Surrogate-model predictions for real and hypothetical materials

Compound & Method & Remark & Result \\
\hline
LaAl$_{0.75}$Sc$_{0.25}$O$_3$/YAlO$_3$ interface, coherently strained to (001)-oriented YAlO$_3$ & an ML model of a dielectric-dependent hybrid + SOC & this method failed a lab check & conduction band offset of YAlO$_3$ with respect to LaAl$_{0.75}$Sc$_{0.25}$O$_3$ 1.1 eV \\
SrSn$_{0.5}$Ti$_{0.5}$O$_3$/Ca$_{0.5}$Pb$_{0.5}$SnO$_3$ interface, coherently strained to (001)-oriented LaScO$_3$ & an ML model of a dielectric-dependent hybrid + SOC & this method failed a lab check & conduction band offset of Ca$_{0.5}$Pb$_{0.5}$SnO$_3$ with respect to SrSn$_{0.5}$Ti$_{0.5}$O$_3$ -0.8 eV \\
Sr0.5Pb0.5SnO3/KTa0.75Nb0.25O3 on BaTiO3(001) & an ML model of a dielectric-dependent hybrid + SOC & this method failed a lab check & conduction band offset of KTa$_{0.75}$Nb$_{0.25}$O$_3$ with respect to Sr$_{0.5}$Pb$_{0.5}$SnO$_3$ -0.5 eV \\
PbHf$_{0.5}$Ge$_{0.5}$O$_3$/LaAl$_{0.75}$Sc$_{0.25}$O$_3$ interface, coherently strained to (001)-oriented LaScO$_3$ & an ML model of a dielectric-dependent hybrid + SOC & this method failed a lab check & conduction band offset of LaAl$_{0.75}$Sc$_{0.25}$O$_3$ with respect to PbHf$_{0.5}$Ge$_{0.5}$O$_3$ 1.8 eV \\
KNbO$_3$/SrZr$_{0.25}$Ti$_{0.75}$O$_3$ interface, coherently strained to (001)-oriented Ba$_{0.5}$Ca$_{0.5}$TiO$_3$ & an ML model of a dielectric-dependent hybrid + SOC & this method failed a lab check & conduction band offset of SrZr$_{0.25}$Ti$_{0.75}$O$_3$ with respect to KNbO$_3$ 0.8 eV \\
β-AlIn0.25Ga0.75O3/β-AlIn0.5Ga0.5O3 on β-Al1.25In0.5Ga0.25O3(001) & an ML model of a dielectric-dependent hybrid + SOC & this method failed a lab check & conduction band offset of β-AlIn$_{0.5}$Ga$_{0.5}$O$_3$ with respect to β-AlIn$_{0.25}$Ga$_{0.75}$O$_3$ -0.4 eV \\
Ba$_{0.5}$Ca$_{0.5}$Zr$_{0.75}$Sn$_{0.25}$O$_3$/LaScO$_3$ interface, coherently strained to (001)-oriented LaScO$_3$ & an ML model of a dielectric-dependent hybrid + SOC & this method failed a lab check & conduction band offset of LaScO$_3$ with respect to Ba$_{0.5}$Ca$_{0.5}$Zr$_{0.75}$Sn$_{0.25}$O$_3$ 0.8 eV \\
BiIn0.75Lu0.25O3/KNbO3 on BaSn0.25Ti0.75O3(001) & an ML model of a dielectric-dependent hybrid + SOC & this method failed a lab check & conduction band offset of KNbO$_3$ with respect to BiIn$_{0.75}$Lu$_{0.25}$O$_3$ -1.5 eV \\
β-Al$_{1.5}$Ga$_{0.5}$O$_3$/β-Al$_{0.75}$In$_{0.25}$GaO$_3$ interface, coherently strained to ($\bar{2}$01)-oriented β-Ga$_2$O$_3$ & an ML model of a dielectric-dependent hybrid + SOC & this method failed a lab check & conduction band offset of β-Al$_{0.75}$In$_{0.25}$GaO$_3$ with respect to β-Al$_{1.5}$Ga$_{0.5}$O$_3$ -0.7 eV \\
KNbO$_3$/BaZr$_{0.25}$Sn$_{0.75}$O$_3$ interface, coherently strained to (001)-oriented BaSnO$_3$ & an ML model of a dielectric-dependent hybrid + SOC & this method failed a lab check & conduction band offset of BaZr$_{0.25}$Sn$_{0.75}$O$_3$ with respect to KNbO$_3$ 1.4 eV \\
PbGeO$_3$/Ba$_{0.5}$Pb$_{0.5}$Sn$_{0.25}$Ti$_{0.75}$O$_3$ interface, coherently strained to (001)-oriented SrTiO$_3$ & an ML model of a dielectric-dependent hybrid + SOC & this method failed a lab check & conduction band offset of Ba$_{0.5}$Pb$_{0.5}$Sn$_{0.25}$Ti$_{0.75}$O$_3$ with respect to PbGeO$_3$ 1.8 eV \\
LaScO3/Sr0.5Pb0.5SnO3 on BaZr0.25Ge0.75O3(001) & an ML model of a dielectric-dependent hybrid + SOC & this method failed a lab check & conduction band offset of Sr$_{0.5}$Pb$_{0.5}$SnO$_3$ with respect to LaScO$_3$ -2.4 eV \\
BiScO$_3$/PbZr$_{0.25}$Ti$_{0.75}$O$_3$ interface, coherently strained to (001)-oriented LaScO$_3$ & an ML model of a dielectric-dependent hybrid + SOC & this method failed a lab check & conduction band offset of PbZr$_{0.25}$Ti$_{0.75}$O$_3$ with respect to BiScO$_3$ -0.8 eV \\
β-Al$_{0.25}$In$_{0.5}$Ga$_{1.25}$O$_3$/β-Al$_{1.5}$In$_{0.5}$O$_3$ interface, coherently strained to (010)-oriented β-Al$_{0.5}$Ga$_{1.5}$O$_3$ & an ML model of a dielectric-dependent hybrid + SOC & this method failed a lab check & conduction band offset of β-Al$_{1.5}$In$_{0.5}$O$_3$ with respect to β-Al$_{0.25}$In$_{0.5}$Ga$_{1.25}$O$_3$ 1.2 eV \\
CaZrO3/SrHf0.75Sn0.25O3 on SrTiO3(001) & an ML model of a dielectric-dependent hybrid + SOC & this method failed a lab check & conduction band offset of SrHf$_{0.75}$Sn$_{0.25}$O$_3$ with respect to CaZrO$_3$ 0.4 eV \\
NaTaO$_3$/KNbO$_3$ interface, coherently strained to (001)-oriented LaGaO$_3$ & an ML model of a dielectric-dependent hybrid + SOC & this method failed a lab check & conduction band offset of KNbO$_3$ with respect to NaTaO$_3$ -1.2 eV \\
La0.5Y0.5ScO3/SrHf0.25Ti0.75O3 on PrScO3(001) & an ML model of a dielectric-dependent hybrid + SOC & this method failed a lab check & conduction band offset of SrHf$_{0.25}$Ti$_{0.75}$O$_3$ with respect to La$_{0.5}$Y$_{0.5}$ScO$_3$ -2.5 eV \\
SrGeO$_3$/Ba$_{0.5}$Ca$_{0.5}$HfO$_3$ interface, coherently strained to (001)-oriented CaZr$_{0.5}$Ge$_{0.5}$O$_3$ & an ML model of a dielectric-dependent hybrid + SOC & this method failed a lab check & conduction band offset of Ba$_{0.5}$Ca$_{0.5}$HfO$_3$ with respect to SrGeO$_3$ 3.1 eV \\
YSc$_{0.25}$In$_{0.75}$O$_3$/BaTiO$_3$ interface, coherently strained to (001)-oriented LaAl$_{0.5}$Sc$_{0.5}$O$_3$ & an ML model of a dielectric-dependent hybrid + SOC & this method failed a lab check & conduction band offset of BaTiO$_3$ with respect to YSc$_{0.25}$In$_{0.75}$O$_3$ -2.1 eV \\
β-AlGaO$_3$/β-Al$_{1.5}$In$_{0.25}$Ga$_{0.25}$O$_3$ interface, coherently strained to (001)-oriented β-Al$_{0.5}$In$_{0.5}$GaO$_3$ & an ML model of a dielectric-dependent hybrid + SOC & this method failed a lab check & conduction band offset of β-Al$_{1.5}$In$_{0.25}$Ga$_{0.25}$O$_3$ with respect to β-AlGaO$_3$ 0.0 eV \\
LaAl$_{0.75}$In$_{0.25}$O$_3$/LaAl$_{0.25}$Sc$_{0.75}$O$_3$ interface, coherently strained to (001)-oriented Sr$_{0.5}$Ca$_{0.5}$Zr$_{0.75}$Ti$_{0.25}$O$_3$ & an ML model of a dielectric-dependent hybrid + SOC & this method failed a lab check & conduction band offset of LaAl$_{0.25}$Sc$_{0.75}$O$_3$ with respect to LaAl$_{0.75}$In$_{0.25}$O$_3$ 0.2 eV \\
Sr$_{0.5}$Pb$_{0.5}$Zr$_{0.25}$Ge$_{0.75}$O$_3$/NaTaO$_3$ interface, coherently strained to (001)-oriented SmScO$_3$ & an ML model of a dielectric-dependent hybrid + SOC & this method failed a lab check & conduction band offset of NaTaO$_3$ with respect to Sr$_{0.5}$Pb$_{0.5}$Zr$_{0.25}$Ge$_{0.75}$O$_3$ -0.3 eV \\
β-Al$_{0.75}$In$_{0.25}$GaO$_3$/β-Al$_{1.25}$In$_{0.25}$Ga$_{0.5}$O$_3$ interface, coherently strained to (001)-oriented β-Al$_{0.75}$Ga$_{1.25}$O$_3$ & an ML model of a dielectric-dependent hybrid + SOC & this method failed a lab check & conduction band offset of β-Al$_{1.25}$In$_{0.25}$Ga$_{0.5}$O$_3$ with respect to β-Al$_{0.75}$In$_{0.25}$GaO$_3$ 0.2 eV \\
PbHf$_{0.25}$Sn$_{0.75}$O$_3$/Ca$_{0.5}$Pb$_{0.5}$HfO$_3$ interface, coherently strained to (001)-oriented KNbO$_3$ & an ML model of a dielectric-dependent hybrid + SOC & this method failed a lab check & conduction band offset of Ca$_{0.5}$Pb$_{0.5}$HfO$_3$ with respect to PbHf$_{0.25}$Sn$_{0.75}$O$_3$ 1.7 eV \\